Note: every value here is a machine-learned estimate of the named method's result; none was calculated or measured. Some random noise has been added.

Here the segregation energy per atom (most stable interface position minus a position inside the semiconductor) for Cu at an interstitial site at the buried interface of TaN-covered SiGe(110) (remark: an idealized interface) is given by ML-r2SCAN as -1.9 eV.
The ML-r2SCAN segregation energy (best interface site versus semiconductor bulk, negative values favour pile-up) for Sn on the Si sublattice at an interface site in the HfZn2/Si(001) stack (remark: an idealized interface) is about -0.65 eV.
For the pairing energy for neutral defects (energy cost of separating the pair) of a vacancy of Ga next to Hf on In's site in CuAu-I ordered InGaAs2 (P-4m2, an ordered alloy), ML-HSE06 yields 0.67 eV.
For Sb on Si's site next to interstitial Mn in diamond cubic Si (Fd-3m), the binding energy (positive if they attract) (between neutral defects) at the ML-HSE06 level of theory is 0.3 eV.
ML-r2SCAN relaxed separation work for the NiAl(110)/ReB2(11-20) junction incorporating 6.7 atoms/nm² of Cl (remark: not checked against measurements): about 0.1 J/m2.
If ML-r2SCAN is used for an interface between Ni3Ge and Si(110) containing one Co atom in an interstitial position (remark: an idealized interface), the resulting segregation energy (final minus initial energy as the dopant leaves the semiconductor interior for the best interface site) is -2.3 eV.
Within the ML-r2SCAN approximation, the relaxed work of separation (cost per unit area of detaching the film, with the impurity on the more favourable face) for the Bi(0001)/V-terminated V2AlC(0001) interface after the addition of C at a dose of 9.6e14 cm^-2 (remark: not checked against measurements) takes the value 0.37 J/m2.
Q: What is the ML-r2SCAN segregation energy per atom (most stable interface position minus a position inside the semiconductor) for interstitial Mo at the plane of contact between Si0.9Ge0.1O2 and Si(001) (remark: an idealized interface; a learned potential made the glass)? A: -1.1 eV.
Method: ML-r2SCAN; property: interfacial segregation energy (energy at the preferred interface site, taking the semiconductor interior as zero); structure: an extra Zr atom between lattice sites at the boundary between Si(001) and a film of Al0.6Si0.4O1.7 (remark: an idealized interface; a learned potential made the glass); value: -0.29 eV.
This section concerns Te on the Si sublattice at the Hf5Ge3 (Mn5Si3 type)/Si(110) interface (remark: an idealized interface), whose dopant segregation energy in ML-r2SCAN is -2.1 eV.
ML-r2SCAN+rVV10 relaxed separation energy per unit area for an overlayer of Mo(110) on tetragonal zirconia-structured HfO2(101) with 5.9e14 Al atoms per square centimetre at the buried interface (remark: this method failed a lab check: a work of adhesion's change between two substrates): 1.5 J/m2.
